formula; method; remark; result
KTaO3/BiAl0.5Ga0.5O3 heterostructure on GdScO3(001); an ML model of a dielectric-dependent hybrid + spin-orbit coupling; this method failed a lab check; hole barrier from KTaO3 into BiAl0.5Ga0.5O3 -0.77 eV
CaTiO3/SrHf0.75Ti0.25O3 heterostructure on Ba0.5Pb0.5SnO3(001); an ML model of a dielectric-dependent hybrid + spin-orbit coupling; this method failed a lab check; hole barrier from CaTiO3 into SrHf0.75Ti0.25O3 0.51 eV
Y0.5Bi0.5ScO3/KTa0.75Nb0.25O3 on SrTiO3(001); an ML model of a dielectric-dependent hybrid + spin-orbit coupling; this method failed a lab check; hole barrier from Y0.5Bi0.5ScO3 into KTa0.75Nb0.25O3 1.15 eV
SrSn0.5Ti0.5O3/Sr0.5Ca0.5SnO3 on SrTi0.75Ge0.25O3(001); an ML model of a dielectric-dependent hybrid + spin-orbit coupling; this method failed a lab check; hole barrier from SrSn0.5Ti0.5O3 into Sr0.5Ca0.5SnO3 0.39 eV
KTaO3/Sr0.5Ca0.5SnO3 heterostructure on LaScO3(001); an ML model of a dielectric-dependent hybrid + spin-orbit coupling; this method failed a lab check; hole barrier from KTaO3 into Sr0.5Ca0.5SnO3 0.58 eV
β-Al0.25Ga1.75O3/β-Al1.25In0.25Ga0.5O3 heterostructure on β-AlGaO3(010); an ML model of a dielectric-dependent hybrid + spin-orbit coupling; this method failed a lab check; hole barrier from β-Al0.25Ga1.75O3 into β-Al1.25In0.25Ga0.5O3 0.17 eV
SrZr0.25Hf0.75O3/K0.5Na0.5TaO3 heterostructure on SrTiO3(001); an ML model of a dielectric-dependent hybrid + spin-orbit coupling; this method failed a lab check; hole barrier from SrZr0.25Hf0.75O3 into K0.5Na0.5TaO3 -0.11 eV
LaScO3/La0.5Y0.5Sc0.75In0.25O3 heterostructure on GdScO3(001); an ML model of a dielectric-dependent hybrid + spin-orbit coupling; this method failed a lab check; hole barrier from LaScO3 into La0.5Y0.5Sc0.75In0.25O3 0.04 eV